Estimated by a model fitted to DFT

Compound  Method  Remark  Work of separation (WoS) [J/m^2]
δ-Ni<sub>2</sub>Si(001)/β-W(110)  ML-estimated r²SCAN+rVV10  -  5.68
P-3m1 Zr5Te6(10-10) on R-3m KYS2(0001)  ML-estimated r²SCAN+rVV10  this method failed a lab check: work of separation  0.25
tetragonal Sr<sub>4</sub>P<sub>2</sub>O(001)/monoclinic zinc metasilicate (110)  ML-estimated r²SCAN+rVV10  -  1.51
hexagonal Zr<sub>3</sub>Al<sub>3</sub>C<sub>5</sub>(0001)/cubic yttrium dihydride (111)  ML-estimated r²SCAN+rVV10  -  1.69
cubic LuPd(110)/cubic gallium arsenide (100)  ML-estimated r²SCAN+rVV10  this method failed a lab check: work of separation  2.06
tetragonal TiAlN<sub>2</sub>(110) [rock salt (100)]/tetragonal palladium sulfide (001)  ML-estimated r²SCAN+rVV10  this method failed a lab check: work of separation  1.99
R-3m RbHoO2(10-11) on R-3m RbDyO2(10-11)  ML-estimated r²SCAN+rVV10  -  1.68
fcc actinium(100)/orthorhombic thorium disulfide (100)  ML-estimated r²SCAN+rVV10  this method failed a lab check: work of separation  1.84
cubic copper niobium sulfide (100)/orthorhombic molybdenum trioxide (100)  ML-estimated r²SCAN+rVV10  -  0.49
tetragonal nickel fluoride (110)/monoclinic zirconium trisulfide (001)  ML-estimated r²SCAN+rVV10  -  0.24
P63/mmc MnSb(10-10) on Pbcn Rh2O3(001)  ML-estimated r²SCAN+rVV10  this method failed a lab check: work of separation  2.3
B2 VTc(110)/hexagonal lithium peroxide (0001)  ML-estimated r²SCAN+rVV10  this method failed a lab check: work of separation  0.88